All results below come from a machine-learned surrogate that estimates what the named method would give; none is a calculation or measurement. Some random noise has been added.

The predicted bulk-to-interface transfer energy (dopant energy at the best interface site minus that in the semiconductor) for the Ti interstitial at the interface that Ge(001) forms with RhSi (remark: an idealized interface), using ML-estimated DFT-r2SCAN, is -3.1 eV.
Method: ML-estimated DFT-HSE06; property: binding energy (positive if they attract) (between neutral defects); structure: a Cd_Ge-Br_Ge pair in zinc blende Si₀.₅Ge₀.₅ (F4̄3m, ordered alloy); value: about 1.7 eV.
For C on O's site next to Nb on Hf's site in HfO2 (Pca21), the binding energy (positive if they attract) (between neutral defects) at the ML-estimated DFT-HSE06 level of theory is 4.0 eV.
Result for the C_Si–Ni_Si pair in diamond cubic elemental silicon (Fd-3m), ML-estimated DFT-HSE06 level, binding energy (positive if they attract) (between neutral defects): 0.17 eV.
The ML-estimated DFT-r2SCAN functional places the interfacial dopant segregation energy for the B-on-Si substitution at the Si(001) face beneath a layer of TiCu (remark: an idealized interface) at -1.3 eV.
Estimated E_bind (> 0 is attractive) for neutral pair from neutral constituents for the complex formed by a substitutional Ba impurity at the Si site and the Co interstitial in zinc-blende Si₀.₅Ge₀.₅ (alloy in an ordered configuration) (ML-estimated DFT-HSE06): about 1.95 eV.
Turning to the (In<sub>Zr</sub> + Pd<sub>Zr</sub>) complex in HfZrO<sub>4</sub> (Pc, no. 7, chemically ordered alloy), the ML-estimated DFT-HSE06 complex binding energy for neutral pair from neutral constituents (isolated defects minus complex) amounts to 1.1 eV.
The short answer is that the ML-estimated DFT-HSE06 binding energy (positive if they attract) (between neutral defects) for C on Sb's site next to Si on Ga's site in zinc-blende GaSb (F-43m) is 1.1 eV.
This section concerns a Li interstitial next to Cl at a substitutional site in diamond-cubic Ge (Fd-3m, no. 227), whose binding energy (positive if they attract) (between neutral defects) in ML-estimated DFT-HSE06 is 1.4 eV.
For the association energy (positive = bound) for neutral pair from neutral constituents for Ge on Ti's site next to interstitial C in anatase TiO2 (I41/amd), the ML-estimated DFT-HSE06 value is about 0.2 eV.
This section concerns Cl on O's site next to Nb on Sn's site in alpha-SnO (P4/nmm), whose complex binding energy for neutral defects (> 0 is attractive) in ML-estimated DFT-HSE06 is 0.7 eV.
The entry for an interstitial Nb atom at the junction of EuSi2 and Ge(110) (remark: an idealized interface) records the ML-estimated DFT-r2SCAN best-site segregation energy (interface minus semiconductor interior) as about -4.3 eV.
